Task: estimate the ML-r2SCAN with HSE06 band edges result for a germanium vacancy in Mn2Ge3As3 (space group C2, monoclinic) (in the growth that favours it most) (remark: further charges may be stable).
Answer: formation energy with Fermi level in mid gap 1.28 eV

Q: What does ML-r2SCAN with HSE06 band edges give for molybdenum at the arsenic position in Ba3(AsO4)2 (space group Aea2, orthorhombic) (in the growth that favours it most) (remark: further charges may be stable)?
A: The formation energy with Fermi level in mid gap is -0.40 eV.

Q: What does ML-r2SCAN with HSE06 band edges give for calcium at the zinc position in double perovskite La2ZnTiO6 (in the growth that favours it most) (remark: further charges may be stable)?
A: The formation energy with Fermi level in mid gap is 0.77 eV.

Q: What does ML-r2SCAN with HSE06 band edges give for F on O's site in CaY2O4 (space group Fd-3m) (in the growth that favours it most) (remark: further charges may be stable)?
A: The formation energy with Fermi level in mid gap is -1.18 eV.

Task: estimate the ML-r2SCAN+rVV10 with HSE06 band edges result for Ni on Cd's site in CdTe (space group P63mc) (in the growth that favours it most) (remark: further charges may be stable).
Answer: formation energy with Fermi level in mid gap 0.83 eV

Task: estimate the ML-r2SCAN+rVV10 with HSE06 band edges result for magnesium at the bismuth position in CrBi4Sb3S12 (space group P63/mmc, hexagonal) (in the growth that favours it most) (remark: further charges may be stable).
Answer: formation energy with Fermi level in mid gap 0.52 eV

Q: What does ML-r2SCAN+rVV10 with HSE06 band edges give for interstitial H in CoInTiS3 (space group P21/m) (in the growth that favours it most) (remark: further charges may be stable)?
A: The formation energy with Fermi level in mid gap is 1.15 eV.

Q: What does ML-r2SCAN with HSE06 band edges give for germanium at the phosphorus position in RuP3 (space group P-1, triclinic) (in the growth that favours it most) (remark: further charges may be stable)?
A: The formation energy with Fermi level in mid gap is 0.63 eV.

Q: What does an ML model of the study of a defect (r2SCAN+rVV10, against HSE06's band edges) give for a zinc-on-manganese antisite defect in CaMnZnP2 (space group P2/m, monoclinic) (remark: further charges may be stable)?
A: The defect's formation energy in mid-gap, under the growth that favours it is 0.24 eV.

Q: What does ML-r2SCAN with HSE06 band edges give for titanium at the zirconium position in CaZrV2O8 (space group I-4m2, tetragonal) (in the growth that favours it most) (remark: further charges may be stable)?
A: The formation energy with Fermi level in mid gap is 1.74 eV.

Q: What does ML-r2SCAN+rVV10 with HSE06 band edges give for a hydrogen interstitial defect in CuCdAlSe3 (space group Cm, monoclinic) (in the growth that favours it most) (remark: further charges may be stable)?
A: The formation energy with Fermi level in mid gap is 1.66 eV.

Task: estimate the ML-r2SCAN with HSE06 band edges result for Na on Cu's site in NaY2CuSe4 (space group Cmcm) (in the growth that favours it most) (remark: further charges may be stable).
Answer: formation energy with Fermi level in mid gap 1.23 eV

Q: What does ML-r2SCAN with HSE06 band edges give for F on O's site in Ca2SiO4 (space group P21/c) (in the growth that favours it most) (remark: further charges may be stable)?
A: The formation energy with Fermi level in mid gap is 0.30 eV.

Task: estimate the ML model of the study of a defect (r2SCAN, against HSE06's band edges) result for cobalt at the titanium position in TiSnO4 (space group I41md, tetragonal) (remark: further charges may be stable).
Answer: defect's formation energy in mid-gap, under the growth that favours it 0.95 eV

Task: estimate the ML model of the study of a defect (r2SCAN, against HSE06's band edges, with one trapped carrier's self-interaction removed) result for a copper interstitial defect in AlSi4C4N (space group Pmc21, orthorhombic) (remark: further charges may be stable).
Answer: defect's formation energy in mid-gap, under the growth that favours it 5.10 eV

Q: What does an ML model of the study of a defect (r2SCAN+rVV10, against HSE06's band edges) give for platinum at the beryllium position in CdBeTe2 (space group I-42d, tetragonal) (remark: further charges may be stable)?
A: The defect's formation energy in mid-gap, under the growth that favours it is 1.56 eV.

Task: estimate the ML model of the study of a defect (r2SCAN, against HSE06's band edges) result for a hydrogen interstitial defect in BeSi3P2 (space group I-4m2, tetragonal) (remark: further charges may be stable).
Answer: defect's formation energy in mid-gap, under the growth that favours it 1.67 eV

Task: estimate the ML-r2SCAN+rVV10 with HSE06 band edges result for a sulfur-on-platinum antisite defect in Ag2Pt3S4 (space group P21/c, monoclinic) (in the growth that favours it most) (remark: further charges may be stable).
Answer: formation energy with Fermi level in mid gap 1.69 eV

Q: What does an ML model of the study of a defect (r2SCAN+rVV10, against HSE06's band edges) give for a chlorine interstitial defect in ordered Sb2Se0.75S2.25 (space group P-1, triclinic) (remark: further charges may be stable)?
A: The defect's formation energy in mid-gap, under the growth that favours it is 1.06 eV.

Task: estimate the ML-r2SCAN with HSE06 band edges result for an oxygen vacancy in TeO3 (space group P-1, triclinic) (in the growth that favours it most) (remark: further charges may be stable).
Answer: formation energy with Fermi level in mid gap 0.83 eV

Task: estimate the ML-r2SCAN with HSE06 band edges result for Mg vacancy in Mg2SiO4 (space group Pnma) (in the growth that favours it most) (remark: further charges may be stable).
Answer: formation energy with Fermi level in mid gap 1.33 eV

Q: What does an ML model of the study of a defect (r2SCAN+rVV10, against HSE06's band edges) give for a sodium interstitial defect in SnS (space group Cmcm, orthorhombic) (remark: further charges may be stable)?
A: The defect's formation energy in mid-gap, under the growth that favours it is 1.30 eV.

Q: What does an ML model of the study of a defect (r2SCAN, against HSE06's band edges) give for a beryllium interstitial defect in Ca3SiO5 (space group P63mc, hexagonal) (remark: further charges may be stable)?
A: The defect's formation energy in mid-gap, under the growth that favours it is 1.73 eV.

Q: What does ML-r2SCAN with HSE06 band edges give for N on C's site in ScAlCO (space group P63mc) (in the growth that favours it most) (remark: further charges may be stable)?
A: The formation energy with Fermi level in mid gap is -0.04 eV.

Task: estimate the ML-r2SCAN+rVV10 with HSE06 band edges result for La vacancy in SrLaAgSe2S (space group Cmcm) (in the growth that favours it most) (remark: further charges may be stable).
Answer: formation energy with Fermi level in mid gap 1.96 eV

Q: What does ML-r2SCAN with HSE06 band edges give for aluminum at the germanium position in Hf3GeO8 (space group P-43m, cubic) (in the growth that favours it most) (remark: further charges may be stable)?
A: The formation energy with Fermi level in mid gap is -0.36 eV.

Task: estimate the ML-r2SCAN with HSE06 band edges result for indium at the cadmium position in ordered Mg0.8Cd0.2S (space group I-4m2, tetragonal) (in the growth that favours it most) (remark: further charges may be stable).
Answer: formation energy with Fermi level in mid gap -0.24 eV

Q: What does an ML model of the study of a defect (r2SCAN+rVV10, against HSE06's band edges, with one trapped carrier's self-interaction removed) give for rhodium at the cadmium position in CdBe4Te5 (space group I-4m2, tetragonal) (remark: further charges may be stable)?
A: The defect's formation energy in mid-gap, under the growth that favours it is 1.13 eV.

Task: estimate the ML model of the study of a defect (r2SCAN, against HSE06's band edges, with one trapped carrier's self-interaction removed) result for a hydrogen interstitial defect in ordered Ge0.875Si0.125O2 (space group Fmmm, orthorhombic) (remark: further charges may be stable).
Answer: defect's formation energy in mid-gap, under the growth that favours it 0.43 eV

Q: What does ML-r2SCAN+rVV10 with HSE06 band edges give for a selenium vacancy in FeV2Se4 (space group Cm, monoclinic) (in the growth that favours it most) (remark: further charges may be stable)?
A: The formation energy with Fermi level in mid gap is 2.00 eV.

Q: What does ML-r2SCAN with HSE06 band edges give for phosphorus at the sulfur position in CdS2 (space group Pa-3, cubic) (in the growth that favours it most) (remark: further charges may be stable)?
A: The formation energy with Fermi level in mid gap is 1.67 eV.